Rough figures, taken from calculations and perturbed at random

Q: What does approximate HSE06 give for the Zr_Hf-O_i complex in monoclinic HfO2?
A: The thermodynamic +2/0 level above the valence band is 0.41 eV.

Task: estimate the approximate HSE06 result for Zn on the Si sublattice immediately neighbouring an extra Li atom between lattice sites in diamond cubic Si in Fd-3m.
Answer: energy released by the reaction Zn_Si(-1) + Li_i(+1) → Zn_Si–Li_i(0) 1.16 eV

Q: What does approximate HSE06 give for the nearest-neighbour configuration of the Al-on-Zn substitution and a vacancy on the Zn sublattice in wurtzite ZnO?
A: The binding energy in the neutral charge state is 2.4 eV.

Task: estimate the approximate HSE06 result for the interstitial Pd atom in the 0 charge state in HfSiO4 in I41/amd (zircon-type).
Answer: migration barrier (along [0 0 1]) 0.06 eV

Task: estimate the approximate r2SCAN result for the -3 state of the interstitial N atom in tetragonal ZrO2 (remark: With this defect the whole of the smaller supercell can distort from the tetragonal structure, and fall in r2SCAN by 1.6 eV; The lowest form's or the saddle's largest moves, in the smaller cell and then in HSE06, add up to over 0.8 Å, so HSE06's value is less sure).
Answer: migration barrier (in all three dimensions) 1.3 eV

Q: What does approximate HSE06 give for a nearest-neighbor pair of substitutional Sn on the Ga sublattice and Sn on the Ga site in hexagonal GaN?
A: The neutral binding energy is -0.75 eV.

Q: What does approximate HSE06 give for O on C's site next to Sn on C's site in diamond?
A: The binding energy (positive if they attract) (between neutral defects) is 3.71 eV.

Task: estimate the approximate HSE06 result for one C atom in place of a host O atom adjacent to an interstitial H atom in bixbyite In2O3 in Ia-3.
Answer: binding energy in the neutral charge state 0.93 eV

Q: What does approximate HSE06 give for the Ge_Al-Li_Al complex in wurtzite AlN?
A: The binding energy (Fermi level at mid-gap) is 1.11 eV.

Task: estimate the approximate HSE06 result for C on the Si sublattice next to a single H interstitial in 3C-SiC.
Answer: transition level above valence band (+1/0) 2.04 eV

Q: What does approximate HSE06 give for a nearest-neighbor pair of an extra, interstitial H atom and B in place of one N atom in bulk hexagonal BN?
A: The binding energy when E_F lies at mid-gap is 2.34 eV.

Task: estimate the approximate HSE06 result for a vacancy left by a missing O atom in the first coordination shell of Na at a site normally held by Mg in rock-salt MgO.
Answer: stabilization energy of the pair in Na_Mg(-1) + v_O(0) → Na_Mg–v_O(-1) 0.22 eV

Q: What does approximate HSE06 give for Sn on Si's site next to a vacancy of O in α-quartz SiO2?
A: The E_B (neutral) is 2.67 eV.

Task: estimate the approximate HSE06 result for the first-neighbour pair formed by Ga occupying one As site and O on the As sublattice in zinc-blende GaAs.
Answer: transition level above valence band (+1/0) 0.57 eV

Task: estimate the approximate HSE06 result for a vacancy on the Al site in B3 AlAs (remark: v_Al(+1) can rearrange into a lower defect; v_Al can rearrange into a lower defect).
Answer: transition level above valence band (+1/0) -0.28 eV

Task: estimate the approximate HSE06 result for the 1NN complex of Cl occupying one S site with a single Ta atom replacing W in 2H-WS2.
Answer: binding energy (positive if they attract) (Fermi level at the conduction band's bottom) 0.26 eV

Q: What does approximate HSE06 give for a Si_Al substitution beside Ga replacing an Al atom in θ-Al2O3?
A: The binding energy for Ga_Al(0) + Si_Al(+1) → Ga_Al–Si_Al(+1) is -0.13 eV.

Q: What does approximate r2SCAN give for C in interstitial configuration [+4] in zircon, ZrSiO4?
A: The migration energy (along [0 0 1]) is 1.85 eV.

Task: estimate the approximate r2SCAN result for Co_Ni with a neighbouring V_Ni in NiSi in Pnma (orthorhombic).
Answer: energy barrier for diffusion (excluding formation) (along [0 1 0]) 3 eV

Task: estimate the approximate HSE06 result for an O_P substitution in cubic GaP.
Answer: energy of the +1/0 transition below the conduction band bottom 0.57 eV

Q: What does approximate HSE06 give for Cl on O's site next to S on O's site in beta-Ga2O3 in C2/m (remark: Cl_O–S_O(+5) may not be converged)?
A: The +5/+3 level relative to the VBM is 1.14 eV.

Q: What does approximate HSE06 give for a complex of substitutional Cl on the Se sublattice and the Se vacancy in sphalerite ZnSe (remark: the host may rearrange around Cl_Se–v_Se(+1))?
A: The transition level above valence band (+3/+1) is 1.4 eV.

Q: What does approximate HSE06 give for Ga migration by the interstitial mechanism in SiGe in F-43m (ordered zinc-blende, charge +1)?
A: The rate-limiting migration barrier (in all three dimensions) is 1.02 eV.

Q: What does approximate HSE06 give for Y at a site normally held by La paired with the Y-on-La substitution at nearest-neighbour distance in A-La2O3?
A: The 0/-1 level relative to the VBM is 4.45 eV.